## KBe2GaSe4 (No. 82), temperature: 300
ML-r2SCAN+rVV10 results
lattice contribution to the thermal conductivity at 300 K (directional average, single isotope per element, r2SCAN + BTE): 3 W/mK

## indium(110) (I4/mmm) on top of lead sulfide (100) (Fm-3m)
ML-r2SCAN+rVV10 with HSE06 band edges results
remark: this method failed a lab check
n-type SBH: -0.2 eV

## MgCdTe2 (Pmc21), Li on Cd's site
ML-r2SCAN+rVV10 with HSE06 band edges results
remark: further charges may be stable
ε(0/-1) − E_v: 0.3 eV

## MgGa2O2 (No. 11)
ML-r2SCAN results
modulus of rigidity: 45 GPa

## AlMnMg2 (No. 99)
ML-r2SCAN results
predicted energy band gap: 0.0 eV

## Rb2Ba5Zr2O10 (No. 58)
ML-r2SCAN results
ion-clamped dielectric constant (r²SCAN): 3.6

## HoGa4Tl (No. 216)
ML-r2SCAN results
bulk modulus B_0: 66 GPa

## palladium diantimonide contact on 3C-SiC(001)
ML-r2SCAN with HSE06 band edges results
remark: this method failed a lab check
n-type SBH: 0.6 eV

## VI8 (I4/mmm)
ML-r2SCAN results
formation enthalpy: -0.2 eV per atom

## RbCuSe (P63/mmc), (10-10) surface
ML-r2SCAN+rVV10 results
surface energy: 0.5 J m⁻²

## β-Al0.5In0.5GaO3/β-(Al0.25Ga0.75)2O3 heterojunction on β-AlIn0.5Ga0.5O3(010)
an ML model of a dielectric-dependent hybrid+SOC results
remark: this method failed a lab check
VBM of β-Al0.5In0.5GaO3 relative to β-Al0.5Ga1.5O3: 0.1 eV

## In0.25Al0.75Sb/Zn0.625Mg0.375Se0.1875Te0.8125 on In0.125Ga0.875Sb(001)
ML-HSE06+SOC results
remark: this method failed a lab check
VBM of In0.25Al0.75Sb relative to Zn0.625Mg0.375Se0.1875Te0.8125: 0.9 eV

## P4mm PbTiO3(100) on Fm-3m Li2S(110), fit 2
ML-r2SCAN+rVV10 with HSE06 band edges results
VBM of PbTiO3 relative to Li2S: -0.8 eV

## CaYCu2As2 (P-3m1)
ML-r2SCAN results
unscreened plasma frequency: 3.0 eV

## K2Pb2Ti2O7 (No. 147)
ML-r2SCAN results
ion-clamped dielectric constant (r²SCAN): 3.7

## ordered Ti0.25Zr0.75O2 (No. 1), O_i defect, under the most favorable growth conditions for the defect
ML-r2SCAN with HSE06 band edges results
remark: further charges may be stable
formation energy with the Fermi level at midgap: 2.3 eV

## monolayer GeS on ZrSiS
ML-r2SCAN+rVV10 with HSE06 band edges results
remark: this method failed a lab check
n-type SBH: 1.6 eV

## MgZnSiO4 (No. 146)
ML-r2SCAN results
ε_s: 6.0

## gallium arsenide/amorphous Ti0.6Si0.4O2 interface
ML-r2SCAN with hybrid band edges results
remark: a learned potential made the glass; this method failed a lab check
conduction-band offset ΔE_c (Ti0.6Si0.4O2 relative to GaAs): 1.3 eV

## ThRh3 (No. 194)
ML-r2SCAN results
modulus of rigidity: 57 GPa

## Mg15BeThGe15Sb24P8(102) surface (No. 1)
ML-r2SCAN results
surface energy: 0.6 J m⁻²

## amorphous Si72La28 oxynitride with 25% N
ML-r2SCAN results
remark: a learned potential made the glass
ε(0): 11

## Ta5Sn2C4 (P-3m1)
ML-PBEsol results
bulk modulus B_0: 175 GPa

## N2TeSe2 (No. 12)
ML-HSE06 results
predicted energy band gap: 1.0 eV